monoclinic intermetallic Ti4Au3 (C2/m, No. 12), (311) surface plane
functional: ML-DFT (r2SCAN)
electron work function: 4.2 eV

Ni (Fm-3m), dilute Ge solute
functional: ML-DFT (r2SCAN)
enthalpy of dissolution of the solute from its elemental form: -0.8 eV

monoclinic bismuth oxide Bi2O3 (C2/m, No. 12), C incorporated on the O sublattice (C_O)
functional: ML-DD-RSH-CAM
remark: further charges may be stable
(0/-1) CTL above the VBM: 2.2 eV

β-Al1.25In0.5Ga0.25O3/β-(AlxGa1−x)2O3 (x = 0.375) heterostructure on β-AlGaO3(001)
functional: an ML model of a dielectric-dependent hybrid with spin–orbit coupling
remark: this method failed a lab check
conduction band lineup (second layer measured from the first layer): 0.3 eV

K dissolved in Au at 500 K
functional: ML-DFT (r2SCAN)
intergranular segregation free energy: -1.0 eV

orthorhombic K2Ag2GeS4 (Fddd, No. 70)
functional: ML-DFT (r2SCAN)
remark: without LO-TO splitting
highest optical phonon frequency at Γ: 389 1/cm

NaAgAs2 (Pna21)
functional: ML-r2SCAN+rVV10
remark: without LO-TO splitting
highest optical phonon frequency at Γ: 245 1/cm

cubic potassium scandium selenide KScSe2 (Fd-3m, No. 227)
functional: ML-DD-r2SCANH with spin-orbit coupling
predicted energy band gap: 2.6 eV

monolayer SnS on IrO2(110)
functional: ML-r2SCAN+rVV10
unrelaxed work of adhesion: 2.6 J/m²

Si1−xGex (x = 0.75)/MgS heterostructure on InP(001)
functional: ML-HSE06 with spin–orbit coupling
remark: this method failed a lab check
valence band lineup (first layer measured from the second layer): 2.5 eV

GaP–SiO1.22N0.52 interface
functional: ML-r2SCAN with hybrid band edges
remark: a learned potential made the glass; this method failed a lab check
conduction band lineup (insulator measured from the semiconductor): 2.9 eV

monoclinic LaB4O7 (P21/m, No. 11)
functional: ML-hybrid DFT (HSE06)
predicted energy band gap: 2.3 eV

monoclinic KGeAu5Se3O8 (Pc, No. 7)
functional: ML-r2SCAN+rVV10
heat of formation: -0.6 eV atom⁻¹

ZnxCd1−xSe (x = 0.8125)/Ge1−xSnx (x = 0.09375) heterostructure on Si(110)
functional: ML-HSE06 with spin–orbit coupling
remark: this method failed a lab check
conduction band lineup (second layer measured from the first layer): -0.3 eV

amorphous Ge0.53Te0.36Sn0.11
functional: ML-r2SCAN+rVV10
remark: a learned potential made the glass
per-atom formation energy: 0.1 eV atom⁻¹

orthorhombic intermetallic TiAlMn (Imma, No. 74)
functional: ML-DFT (r2SCAN)
heat of formation: -0.3 eV atom⁻¹

face-centered cubic Mg, dilute Ru dopant
functional: ML-DFT (r2SCAN)
enthalpy of dissolution of the solute from its elemental form: 0.1 eV

amorphous As0.58Te0.26P0.09Ge0.07
functional: ML-r2SCAN+rVV10
remark: a learned potential made the glass
per-atom formation energy: 0.1 eV atom⁻¹

orthorhombic intermetallic CaPb (Cmcm, No. 63)
functional: ML-DFT (r2SCAN)
bulk modulus K: 36 GPa

monoclinic Ba3Si5Ni6Au3 (P21, No. 4)
functional: ML-DFT (r2SCAN)
bulk modulus K: 82 GPa

tetragonal Ge2Rh2Au (P4/mbm, No. 127)
functional: ML-DFT (r2SCAN)
heat of formation: -0.3 eV atom⁻¹

trigonal intermetallic ZrTl6In (P3m1, No. 156)
functional: ML-DFT (r2SCAN)
shear modulus μ: 10 GPa

cubic GeTe(111)/PtTe(0001) interface
functional: ML-r2SCAN+rVV10
remark: this method failed a lab check
ideal work of separation: 0.5 J/m²

orthorhombic thallium silver sulfide TlAg3S2 (Pbcn, No. 60), (001) surface plane, from the bulk band edges
functional: ML-DFT (r2SCAN)
IP: 4.6 eV

SrRh2Ga2 (P4/nmm), (201) surface
functional: ML-DFT (r2SCAN)
electron work function: 3.5 eV

amorphous Ta0.64Y0.3Ti0.06Ox
functional: ML-r2SCAN+rVV10
remark: a learned potential made the glass
per-atom formation energy: -3.3 eV atom⁻¹

monoclinic bismuth aluminum sulfide BiAlS3 (Pm, No. 6), (10-1) surface plane, from the bulk band edges
functional: ML-r2SCAN+rVV10
IP: 6.3 eV

triclinic Rb2Sb4S7 (P-1, No. 2)
functional: ML-r2SCAN+rVV10
predicted energy band gap: 1.9 eV

InxAl1−xAs (x = 0.1875)/Al0.625Ga0.375As0.6875Sb0.3125 heterostructure on GaAs(001)
functional: ML-HSE06 with spin–orbit coupling
remark: this method failed a lab check
valence band lineup (first layer measured from the second layer): -0.6 eV

Sb3Sr on amorphous HfSiO4
functional: ML-DFT (r2SCAN)
remark: a learned potential made the glass; this method failed a lab check
Φm,eff: 3.8 eV

orthorhombic zirconium scandium manganese silicide Zr3ScMnSi3 (Cmcm, No. 63), single Mn ↔ Si site swap, charge: 0
functional: ML-DFT (r2SCAN)
total energy change on exchanging the positions of two nearby atoms: 1.7 eV

LiYTe2 (Imma)
functional: ML-r2SCAN+U, with HSE06's ε∞
static relative permittivity: 20